* cubic HfNb3C3 (space group I4_132, cubic): ML-DFT (r2SCAN) ΔH_f -0.75 eV per atom
* orthorhombic Y2ZnSnGe (space group Pmmn, orthorhombic): ML-DFT (r2SCAN) ΔH_f -0.77 eV per atom
* orthorhombic Al2SiO5 (space group Cmc2_1, orthorhombic): ML-DFT (r2SCAN) ΔH_f -3.15 eV per atom
* tetragonal Al2ZnIn2Pt (space group I4_1/amd, tetragonal): ML-DFT (r2SCAN) ΔH_f -0.37 eV per atom
* CaPd4Mg6 (space group P-6m2): ML-DFT (r2SCAN) ΔH_f -0.55 eV per atom
* monoclinic AgSn5Te6 (space group C2/m, monoclinic): ML-r2SCAN+rVV10 ΔH_f -0.24 eV per atom
* monoclinic AgIn(SeO4)2 (space group C2/m, monoclinic): ML-DFT (r2SCAN) ΔH_f -0.89 eV per atom
* triclinic Rh3PtAg4 (space group P1, triclinic): ML-DFT (r2SCAN) ΔH_f 0.09 eV per atom
* FeCo4PtO9 (space group R-3): ML-r2SCAN+U ΔH_f -1.17 eV per atom
* monoclinic La2Mg3Pt2Al (space group Cm, monoclinic): ML-DFT (r2SCAN) ΔH_f -0.80 eV per atom
* ScNiAl5 (space group P4/mmm): ML-DFT (r2SCAN) ΔH_f -0.50 eV per atom
* monoclinic Y3TiN4 (space group C2/m, monoclinic): ML-DFT (r2SCAN) ΔH_f -1.86 eV per atom